{"compound": "Na2S2", "space_group": "#194", "system": "calculated at 300 K", "method": "ML-r²SCAN", "isotopically pure lattice thermal conductivity [W/(m K)]": 1.89}
{"compound": "InAl2N3", "space_group": "#36", "method": "ML-r²SCAN+rVV10", "mean lattice thermal conductivity with one isotope of each element at 300 K by the Boltzmann equation in r2SCAN [W/(m K)]": 64}
{"compound": "KMnCuP2S6", "space_group": "#146", "system": "temperature: 300", "method": "ML-r²SCAN+rVV10", "mean lattice thermal conductivity with one isotope of each element at 300 K by the Boltzmann equation in r2SCAN [W/(m K)]": 0.82}
{"compound": "Dy2MgRuS6", "space_group": "Cmc21", "system": "at 300 K", "method": "ML-r²SCAN+rVV10", "isotopically pure lattice thermal conductivity [W/(m K)]": 2.26}
{"compound": "SrBeSn2As4", "space_group": "#82", "method": "ML-r²SCAN+rVV10", "mean lattice thermal conductivity with one isotope of each element at 300 K by the Boltzmann equation in r2SCAN [W/(m K)]": 1.52}
{"compound": "SrCa2Ge3O9", "space_group": "#12", "system": "calculated at 300 K", "method": "ML-r²SCAN", "isotopically pure lattice thermal conductivity [W/(m K)]": 2.73}
{"compound": "Ge5Te6", "space_group": "C2", "system": "at 300 K", "method": "ML-r²SCAN", "isotopically pure lattice thermal conductivity [W/(m K)]": 0.67}
{"compound": "Nd3O4Cl", "space_group": "Cmcm", "method": "ML-r²SCAN", "mean lattice thermal conductivity with one isotope of each element at 300 K by the Boltzmann equation in r2SCAN [W/(m K)]": 4.5}
{"compound": "Ta2O5", "space_group": "#165", "method": "ML-r²SCAN", "mean lattice thermal conductivity with one isotope of each element at 300 K by the Boltzmann equation in r2SCAN [W/(m K)]": 6.2}
{"compound": "LiTcO4", "space_group": "#2", "system": "calculated at 300 K", "method": "ML-r²SCAN", "isotopically pure lattice thermal conductivity [W/(m K)]": 1.12}
{"compound": "Na2Ca2ZnGeSb2O11", "space_group": "#62", "system": "calculated at 300 K", "method": "ML-r²SCAN", "isotopically pure lattice thermal conductivity [W/(m K)]": 3.20}
{"compound": "CdGa4P4Se", "space_group": "#160", "system": "calculated at 300 K", "method": "ML-r²SCAN", "isotopically pure lattice thermal conductivity [W/(m K)]": 15.8}
{"compound": "SrTiTeO5", "space_group": "P21/m", "system": "temperature: 300", "method": "ML-r²SCAN", "mean lattice thermal conductivity with one isotope of each element at 300 K by the Boltzmann equation in r2SCAN [W/(m K)]": 2.27}
{"compound": "Ca2VO4F", "space_group": "#57", "system": "calculated at 300 K", "method": "ML-r²SCAN", "isotopically pure lattice thermal conductivity [W/(m K)]": 2.74}
{"compound": "Ba2Bi2O5", "space_group": "#62", "system": "calculated at 300 K", "method": "ML-r²SCAN", "isotopically pure lattice thermal conductivity [W/(m K)]": 1.59}
{"compound": "Nd2Te4O11", "space_group": "#15", "system": "calculated at 300 K", "method": "ML-r²SCAN", "isotopically pure lattice thermal conductivity [W/(m K)]": 2.02}